Estimates, from a fitted model

# ML-estimated heat of formation [eV/atom]; ML-estimated room-temperature thermal conductivity [W/(m K)]; ML-estimated Debye temperature [K]; ML-estimated polycrystalline bulk modulus [gigapascals]; ML-estimated volume per atom [Å^3]
Pr3Si2, -0.75, 2.06, 251, 60, 27
Nb2Cl5, -1.51, 2.40, 245, 30.3, 22
Ca3P2N2F10, -3.18, 1.68, 348, 43.7, 13.7
CsYBr2S, -2.24, 0.95, 171, 20.7, 34
K6Tc2TeCl16, -1.54, 0.64, 178, 16.1, 28
Ce3Zn11, -0.34, 16.5, 257, 67, 19.5
CSeO3, -0.94, 2.59, 258, 22.1, 13.7
Ba2Mg0.92Zn0.08WO6, -3.00, 3.65, 413, 135, 13.3
Hg2C6 (space group P21/c), 0.51, 18.8, 219, 39.9, 15.8
BaEuHf2O6, -3.69, 3.31, 427, 156, 14.1
FeI3, -0.30, 1.11, 120, 12.8, 36
MnI, -0.51, 1.72, 151, 21.9, 29
Al0.465Ru0.465B2, -0.30, 27.7, 770, 232, 8.5
Cr0.93Mn2Zn0.07, -0.07, 6.3, 459, 137, 12.4
NbTi2, -0.03, 13.8, 233, 123, 17.6
La3Sb2Cl4F15, -3.07, 1.16, 248, 38.7, 17.6
ZrHgS3, -1.16, 1.24, 206, 45.4, 23
YTa2, 0.01, 11.3, 186, 110, 22
La3BiO6 (space group P-1), -3.07, 1.58, 308, 97, 17.4
Ba3CoC2O8, -2.43, 1.94, 333, 72, 13.8
La5C3N6Cl9, -1.79, 1.94, 257, 49.2, 20
MoCl4, -1.02, 3.15, 186, 17.3, 24
B2CdO4, -2.36, 6.7, 555, 159, 9.8
KCaPO4, -3.02, 2.42, 479, 62, 13.6
MgFe2Cl8, -1.33, 1.71, 209, 18.2, 24
BaCrTe4, -0.80, 2.15, 160, 32.3, 33
Na2H2SeO5 (space group P21), -1.39, 1.41, 336, 28.0, 12.4
Sb2Se6O21 (space group P-1), -0.89, 2.33, 256, 25.1, 14.7
DyTi0.95Ba0.05Si, -0.70, 6.9, 331, 83, 21
BI4, -0.07, 1.26, 100, 8.9, 39
SrFe4O7, -1.98, 4.98, 465, 136, 12.6
MgHg2Cl6, -1.22, 0.71, 144, 17.5, 26